Task: estimate the ML-r²SCAN result for La<sub>2</sub>Cu<sub>3</sub>Ga [Pmm2].
Answer: bulk modulus B 69 GPa

Q: What does ML-r2SCAN with HSE06 band edges give for tin incorporated on the germanium sublattice in Mg<sub>2</sub>GeS<sub>4</sub> [Pnma] (remark: further charges may be stable)?
A: The (0/-1) thermodynamic transition level above the valence band edge is 3.2 eV.

Q: What does ML-r²SCAN give for Ra3Si4P6 [C2/m]?
A: The average LTC at 300 K excluding isotope scattering, from r2SCAN Boltzmann transport calculations is 1.2 W/m-K.

Task: estimate the ML-r²SCAN result for Ga<sub>2</sub>SiTe [P2].
Answer: bulk modulus B 56 GPa